However they are worded, all statements below give machine-learned estimates of the named method's results, not calculations or measurements. Some random noise has been added.

Estimated HSE | P_Si-Mo_Si in silicon | E_bind (positive = bound) for neutral pair from neutral constituents | about 1.8 eV
Based on estimated HSE, the interstitial binding energy (relative to the existing neutral cluster and a distant neutral interstitial, positive if bound) for interstitial Al attached to the vacancy-dopant cluster C3V in diamond cubic Si (Fd-3m) is estimated at 6.3 eV.
For the incremental interstitial binding energy of the defect in diamond-cubic Ge made by adding Ti at an interstitial site to a cluster of four Sn substituted next to a vacancy (remark: all defects neutral), estimated HSE yields 2.32 eV.
We report the estimated HSE interstitial trapping energy for Ge (germanium) containing the Na_i defect attached to a vacant site bordered by one Zn in substitutional positions (remark: all defects neutral) as about 1.9 eV.
The short answer is that the estimated HSE binding energy (positive if they attract) (between neutral defects) for interstitial F next to interstitial Nb (F$_{\mathrm{i}}$–Nb$_{\mathrm{i}}$) in zinc-blende SiGe (atomically ordered alloy) is 1.1 eV.
Estimated HSE complex binding energy (neutral pair from neutral constituents, isolated defects minus complex) for the Sr_{Si}–Ta_{Si} center in silicon-I: 3.5 eV.
Turning to an antimony–nitrogen defect pair (SbGe–NGe) in α-Ge, the estimated HSE binding energy (positive if they attract) (between neutral defects) amounts to 1.0 eV.
The estimated HSE association energy (neutral defects, > 0 is attractive) for a Pt substitutional on Si next to a Ta substitutional on Si in zinc-blende GeSi (ordered alloy structure) is 1.77 eV.
The value we adopt for the estimated HSE attachment energy (one extra neutral interstitial joining a neutral cluster, positive if bound) of a single Cl interstitial trapped by a single PV defect in α-germanium is 2.8 eV.
Estimated HSE puts the binding energy Eb (isolated defects minus complex) for neutral pair from neutral constituents for a B–Cr defect pair (B_i–Cr_i) in diamond-cubic Ge (Fd-3m, cubic) at about 2.15 eV.
This section concerns Co on Ge's site next to Sn on Ge's site in diamond-cubic Ge (Fd-3m), whose E_bind (> 0 is attractive) for neutral defects in estimated HSE is about 0.13 eV.
Property: binding energy (positive = bound) for neutral defects; system: the complex formed by a Ta interstitial and an Au interstitial in elemental silicon-I; estimated HSE value: 1.0 eV.
We consider Zn incorporated on the Si sublattice neighboring a Mn interstitial defect in zinc-blende Si$_{0.5}$Ge$_{0.5}$ (F$\bar{4}$3m, cubic, ordered alloy phase), for which the estimated HSE pairing energy for neutral pair from neutral constituents (positive = bound) is 1.9 eV.
Turning to the S-As pair (S_i–As_Si) in zincblende SiGe (F-43m, alloy in an ordered configuration), the estimated HSE pairing energy for neutral pair from neutral constituents (energy released on pairing) amounts to 0.80 eV.
Estimated overall binding energy for the vacancy-centred InSn2V cluster in Si (remark: all defects neutral) (estimated HSE): 3.54 eV.
Estimated complex binding energy for neutral pair from neutral constituents (positive means attraction) for a complex of an oxygen interstitial and a substitutional silver atom in α-Ge (estimated HSE): about 0.6 eV.
